Surrogate-model predictions

- P63/mcm Hf5Ge3(10-10) on Fm-3m K2Se(110): ML-predicted r2SCAN+rVV10 (remark: this method failed a lab check: work of separation) work of separation 1.19 J/m²
- Pm-3m ZrRu (110) deposited on Pm-3m RbCaF3 (100): ML-predicted r2SCAN+rVV10 (remark: this method failed a lab check: work of separation) work of separation 1.24 J/m²
- I4/mcm Mo2B (001) deposited on P-3m1 Ta2C (01-11): ML-predicted r2SCAN+rVV10 work of separation 5.02 J/m²
- I4/mmm TiAl3 (001) deposited on Cmcm LaRh (001): ML-predicted r2SCAN+rVV10 work of separation 3.1 J/m²